# Machine-learning estimates for known or invented materials (not calculations)

ML-r2SCAN run on La3AgSn in Pbca (remark: probably metallic, and in good metals electrons carry most of the heat) finished: minimum lattice thermal conductivity = 0.358 W/(m K)
ML-r²SCAN+rVV10 run on K3SnC in Pm-3m (remark: probably metallic, and in good metals electrons carry most of the heat) finished: minimum lattice thermal conductivity = 0.442 W/(m K)
ML-r2SCAN run on La6In3GaGe3Pt in C2/c (remark: probably metallic, and in good metals electrons carry most of the heat) finished: minimum lattice thermal conductivity = 0.474 W/(m K)
ML-r2SCAN run on SrMn2Al3GaP2 in I-4m2 (remark: probably metallic, and in good metals electrons carry most of the heat) finished: minimum lattice thermal conductivity = 0.98 W/(m K)